Crystal & Space group & System & Functional & Remark & Result \\
\hline
S3 Zr1 & P-1 & substitutional F on the S site & ML-r2SCAN+rVV10 with HSE06 band edges & further charges may be stable & ε(+1/0) − E$_v$ 1.71 eV \\
amorphous Mg-La-Al-O-N (cation ratio Mg:La:Al = 87:9:4, N/(N+O) = 0.56) & - & - & ML-r2SCAN+rVV10 & a learned potential made the glass & Young's modulus of elasticity 109 GPa \\
Fe1 In1 Re1 S3 & C2 & - & ML-HSE & - & estimated band gap 1.11 eV \\
Al$_{0.9375}$Ga$_{0.0625}$As$_{0.3125}$P$_{0.6875}$–Ge heterointerface, coherently strained to (001)-oriented GaAs & - & - & ML-HSE06 + SOC & this method failed a lab check & conduction band offset of the second layer with respect to the first layer 0.28 eV \\
C2 Dy1 Pt2 & P4/mbm & - & ML-r²SCAN & - & bulk modulus B$_0$ 206 GPa \\
Ca5 Co2 Fe2 O23 S6 & R-3c & - & ML-r2SCAN+U and HSE06 & - & static k value 8.9 \\
KNb$_{0.75}$Ta$_{0.25}$O$_3$–BaSnO$_3$ heterointerface, coherently strained to (001)-oriented AgNbO$_3$ & - & - & an ML model of a dielectric-dependent hybrid + SOC & this method failed a lab check & valence band offset of the first layer with respect to the second layer 0.42 eV \\
Pt$_3$Sn (111) deposited on ruthenium diboride-structured RuB$_2$ (110) & - & - & ML-r2SCAN+rVV10 & this method failed a lab check & work of interfacial separation per unit area 3.38 J/m2 \\
CoAl(110) on NbC(001) (rock salt structure) & - & - & ML-r2SCAN+rVV10 & this method failed a lab check & work of interfacial separation per unit area 2.65 J/m2 \\
SrTcO3 & I4/mcm & V on Tc's site, in the growth that favours it most & ML-r2SCAN with HSE06 band edges & further charges may be stable & formation energy (E$_F$ = E$_g$/2) 0.31 eV \\
As2 Y1 Yb1 & P4/mmm & - & ML-HSE & - & estimated band gap 0.00 eV \\
amorphous Sb–Te (19 at.% Sb and 81 at.% Te) & - & - & ML-r2SCAN+D3 & a learned potential made the glass & estimated electronic gap not counting tail states 0.85 eV \\
orthorhombic Fe$_7$C$_3$ & Pnma & - & ML-r²SCAN & - & bulk resistivity at room temperature 77 μΩ cm \\
Bi1 In1 Te3 & P2$_1$/m & - & ML-GW (G₀W₀@HSE06) & - & estimated band gap 0.84 eV \\
MgSeO3 & Pnma & N on O's site & ML-DD-RSH-CAM & further charges may be stable & ε(0/-1) − E$_v$ 3.08 eV \\
Li1 O6 Sb1 Sr3 & R-3c & - & ML-r²SCAN & - & bulk modulus B$_0$ 96 GPa \\
amorphous Te56Al44 oxynitride with 22% N & - & - & ML-r²SCAN & a learned potential made the glass & energy of formation per atom -1.81 eV per atom \\
Ag3 As1 Mg2 O6(100) surface & C2/m & from the bulk band edges & ML-HSE & - & E$_{vac}$ − E$_{VBM}$ 5.81 eV \\
diamond (111) with a TiRe overlayer & - & - & ML-r2SCAN with HSE06 band edges & this method failed a lab check & Schottky barrier to the conduction band 4.17 eV \\
NiS (11-20) [R3m]/GeTe (111) [Fm-3m] contact & - & - & ML-r2SCAN+rVV10 with HSE06 band edges & this method failed a lab check & Schottky barrier to the conduction band 0.53 eV \\
In2 P4 Sn1 Zn1 & I-42m & substitutional Al on the Zn site & ML-r2SCAN with HSE06 band edges & further charges may be stable & ε(+1/0) − E$_v$ 1.45 eV \\
Sc2Ca4N & P-3m1 & - & ML-r²SCAN & - & bulk modulus B$_0$ 31.3 GPa \\
Dy7AlS5 & Cmcm & - & ML-r²SCAN & - & bulk resistivity at room temperature 88 μΩ cm \\
GdTiTaO6 & P21/c & at 300 K & ML-r²SCAN & - & lattice contribution to thermal conductivity in the isotopically pure limit 3.7 W m-1 K-1 \\
CsCl-type ScPd & - & neutral Pd monovacancy, under palladium-rich conditions & ML-r²SCAN & - & defect formation enthalpy ΔH$_f$ 2.04 eV \\
B6 Ba7 Hf1 O18 & P-1 & O interstitial & ML-r2SCAN with HSE06 band edges & further charges may be stable & ε(0/-1) − E$_v$ 2.17 eV \\
Bi (0001) deposited on tugarinovite-structured WO$_2$ (111) & - & - & ML-r2SCAN+rVV10 & this method failed a lab check & work of interfacial separation per unit area 0.63 J/m2 \\
Ca6 In5 Rh20 Tl15 Y4 & C2/c & - & ML-r²SCAN & - & rigidity modulus 37.1 GPa \\
wurtz-stannite Ag$_2$CdGeSe$_4$ & - & neutral Se monovacancy, under selenium-rich conditions & ML-r2SCAN+rVV10 & - & defect formation enthalpy ΔH$_f$ 1.73 eV \\
Al1 Ge4 In3 Mn8 & P2$_1$/m & - & ML-r²SCAN & - & ħω_p 2.56 eV \\
AlAs–Si$_{0.875}$Ge$_{0.0625}$Sn$_{0.0625}$ heterointerface, coherently strained to (001)-oriented GaAs & - & - & ML-HSE06 + SOC & this method failed a lab check & conduction band offset of the second layer with respect to the first layer -0.43 eV \\
Zn (0001) deposited on rock salt-structured HfN (001) & - & - & ML-r2SCAN+rVV10 & this method failed a lab check & work of interfacial separation per unit area 1.84 J/m2 \\